Estimates, from a fitted model

# ML-estimated formation enthalpy [eV atom⁻¹]; ML-estimated volume per atom [Å³]; ML-estimated isotropic shear modulus [GPa]
Ga2KCs2I2Cl7, -1.66 35 5.3
I8Ru3Sr2, -0.88 34 10
ZnCrO4, -1.72 12.5 38
KNO6SnSr2, -2.10 14.6 37
TmBr3, -2.16 34 9
monoclinic AlNa3O3 (P2_1/c, monoclinic), -2.39 13.1 31
CeIr4, -0.48 17.5 75
SmK3Br2O12, -1.03 16.5 13
As0.8P0.2, 0.00 22 24
CeB, -0.49 18.1 49
Hf2Lu3, -0.11 27 33
SnSr3O5, -2.83 15.2 55
tetragonal SnRb2Br4 (P4/mmm, tetragonal), -1.49 39 6.5
Hg2Ti, -0.14 19.3 35
ZnS6O13, -1.24 14.8 12
CsScF4, -3.89 17.6 22
tetragonal Al3K5F14 (P4/mnc, tetragonal), -3.61 14.5 19
Co2AsRh, -0.24 12.5 62
La2Sr, -0.01 44 11
PtZr2, -0.83 20 34
Mg2Zr3, -0.06 23 35
MnF4, -2.33 12.4 18
AgO2, 0.08 12.1 33
K3Ge3H6N7, -0.32 12.8 23